# Values estimated by a neural network for possibly hypothetical materials

Within ML-r²SCAN, Hg8Sn3MgGd4(100) (space group C2/c, No. 15) is found to have an adsorption energy of CO by r2SCAN of -0.84 eV.
Mg5N4(001) (space group I4/m, No. 87) was studied in ML-r²SCAN, where its adsorption energy of OH by r2SCAN equals -0.71 eV.
Mn3Er2Si5(100) (space group P4/mnc, No. 128) was studied in ML-RPBE, where its adsorption energy of Cl by RPBE equals -2.18 eV.
Within ML-r²SCAN, Ga13Nb5(111) (space group Cmmm, No. 65) is found to have an adsorption energy of OH by r2SCAN of -1.08 eV.
The (001) surface of Ba2SrAlO (space group P4/mmm) was studied in ML-RPBE, where its adsorption energy of CO by RPBE equals -1.16 eV.
Pd3Sc7H5(10-13) (space group P6_3mc, No. 186) was studied in ML-r²SCAN, where its adsorption energy of C by r2SCAN equals 1.17 eV.
Within ML-BEEF-vdW, on RPBE's structures, the (10-12) surface of Fe2Ni3Si (space group P63/mmc) is found to have an adsorption energy of Cl by BEEF-vdW of -1.54 eV.
Within ML-r²SCAN, Zn2Cu4Mg(101) (space group I4/mmm, No. 139) is found to have an adsorption energy of H by r2SCAN of -0.30 eV.
Within ML-BEEF-vdW, on RPBE's structures, CdBeGe2As4(102) (space group I-4, No. 82) is found to have an adsorption energy of OOH by BEEF-vdW of 2.85 eV.
NiSr2P2(201) (space group C2/m, No. 12) was studied in ML-RPBE, where its adsorption energy of CH3 by RPBE equals 0.74 eV.
Within an ML model of the study of adsorption in HSE06+D4 (starting from r²SCAN's structures), InAu3Ni4(001) (space group P4/mmm, No. 123) is found to have an adsorption energy of CO by HSE06+D4 of -0.99 eV.
Within ML-r²SCAN, Si10Sn3TeIr6(010) (space group P-1, No. 2) is found to have an adsorption energy of O by r2SCAN of -0.90 eV.